amorphous Sr59Si41 oxynitride with 28% N was studied in an ML model of a learned potential, where its ρ equals 3.91 g cm⁻³.
Within ML-DFT (r2SCAN), CaLaSn4B4Rh8 (P-42m) is found to have a predicted E_g of 0.00 eV.
Within ML-DFT (r2SCAN), Sr₂AgZn₃ intermetallic (Fddd) is found to have a plasma frequency of 4.20 eV.
Li incorporated on the Ca sublattice in ordered Sr₀.₅Ca₀.₅CO₃ (Pmc2₁) (under the most favorable growth conditions for the defect) was studied in ML-r2SCAN with HSE06 band edges (remark: further charges may be stable), where its formation energy ΔE_f with the Fermi level at the center of the bandgap equals -0.49 eV.
Within ML-DFT (r2SCAN), Co₂MgHO₅ (P2/c) is found to have an electron effective mass of 4.7 m_e.
Within ML-r2SCAN+rVV10 with HSE06 band edges, the interface between sodium(110) and ZrO2-terminated barium zirconate (001) is found to have a Schottky barrier to the conduction band of 0.13 eV.
Ga₂BP₃O₁₂ (Pbca) was studied in ML-hybrid DFT (HSE06), where its predicted E_g equals 6.98 eV.
the cesium uranium plutonium sulfide Cs₄U₃PuS₈ (R3̄m) was studied in ML-r2SCAN+rVV10, where its formation enthalpy equals -1.85 eV per atom.
H at an interstitial site in InGeO₃ (P3̄1m) was studied in ML-DD-RSH-CAM (remark: further charges may be stable), where its (1+/0) charge transition level above the VBM equals 4.01 eV.
the lead molybdenum telluride PbMoTe₃ (P1̄) was studied in ML-r2SCAN+rVV10, where its formation enthalpy equals -0.25 eV per atom.
Within ML-r2SCAN+rVV10 with HSE06 band edges, ML molybdenum ditelluride on an AuIn₂(111) electrode (remark: this method failed a lab check) is found to have a Schottky barrier to the conduction band of 0.53 eV.
Within ML-DFT (r2SCAN), LaGa2 on InGaAs2(110) is found to have an interface energy per unit area of 0.18 J/m².
Within ML-r2SCAN+rVV10, amorphous Ga₂O₃-doped BaO (10.5 mol% Ga₂O₃) (remark: a learned potential made the glass) is found to have a ρ of 5.50 g cm⁻³.
A neutral W vacancy in WAl3 (Pm-3m) (W-rich) was studied in ML-DFT (r2SCAN), where its defect formation energy equals -0.20 eV.
Within ML-DFT-PBEsol, Cu₁₁In₆Zn₈Zr₆Ca₆ (Pmmm) is found to have a shear modulus G of 43.3 GPa.
A dilute P solute in Ca (Im-3m) was studied in ML-DFT (r2SCAN), where its heat of solution ΔH_sol from the pure element equals -1.92 eV.